Estimated by a model fitted to DFT

monoclinic HfO2, Mo_Hf-Nb_Hf associate; ML-DFT-HSE06; Eb (Mo_Hf^{×} + Nb_Hf′ -> (Mo_Hf–Nb_Hf)′, isolated defects minus complex): 0.11 eV
4H-SiC in P63mc, Mg on Si's site next to interstitial N; ML-DFT-HSE06; Eb (Mg_Si′ + N_i^{•} -> (Mg_Si–N_i)^{×}, isolated defects minus complex): 2.12 eV